At the ML-r²SCAN level, CaNi3S4 in P-6m2 shows a ΔEf of -0.85 eV atom⁻¹. At the ML-HSE06+SOC level, the Hg0.6875Zn0.1875Cd0.125S0.1875Te0.8125/Hg0.4375Zn0.0625Mg0.5Se0.3125Te0.6875 heterojunction (substrate: MgTe(110)) (remark: this method failed a lab check) shows an Ec(Hg0.4375Zn0.0625Mg0.5Se0.3125Te0.6875) - Ec(Hg0.6875Zn0.1875Cd0.125S0.1875Te0.8125) of 0.62 eV. At the ML-r²SCAN level, GdAl8Ga2P2Pt in Pm shows a ΔEf of -0.50 eV atom⁻¹. At the ML-r²SCAN level, the (311) K2TiS3 surface in Cmce shows a surface energy σ of 0.29 J m⁻². At the ML-r2SCAN+rVV10 level, TaC(001) (rock salt structure) with a Pd(111) overlayer (remark: this method failed a lab check) shows a work of separation W_sep of 3.34 J m⁻². At the ML-HSE level, amorphous Te37Si16Ge8Se39 (remark: a learned potential made the glass) shows a predicted electronic band gap ignoring tail states of 1.83 eV. At the ML-r²SCAN level, Ca5Pt2Sn in I4/mcm shows a K0 of 44.4 GPa. According to ML-r²SCAN, the (001) surface plane of CaScO(BO3) in Pnma has an ionization potential of 5.99 eV. At the ML-r²SCAN level, Li2CuTaS4 in P1 shows a conduction-band effective mass of 1.93 mₑ. According to an ML model of a dielectric-dependent hybrid+SOC, the Na0.5Ag0.5TaO3/LaScO3 heterojunction (substrate: BaTiO3(001)) (remark: this method failed a lab check) has an Ev(Na0.5Ag0.5TaO3) - Ev(LaScO3) of 0.41 eV. According to ML-r²SCAN, ErPt12 in I4/mmm has a shear modulus of 50 GPa. According to ML-r²SCAN, Ba2Ni2ZrS5 in C2/m has a predicted band gap of 0.00 eV. At the ML-r²SCAN level, YbLu7O12 in I212121 (at 300 K) shows an isotopically pure lattice thermal conductivity of 10.0 W m⁻¹ K⁻¹. According to ML-r²SCAN, Y4MnN5 in I4/m has a K0 of 169 GPa. At the ML-r2SCAN+rVV10 level, glassy 68.3SnO2·19.8Al2O3·12ZnO (remark: a learned potential made the glass) shows a Young's modulus E of 139 GPa. At the ML-HSE06+SOC level, ZnTe/Zn0.3125Cd0.6875Se on GaSb(001) (remark: this method failed a lab check) shows an Ev(ZnTe) - Ev(Zn0.3125Cd0.6875Se) of 0.72 eV.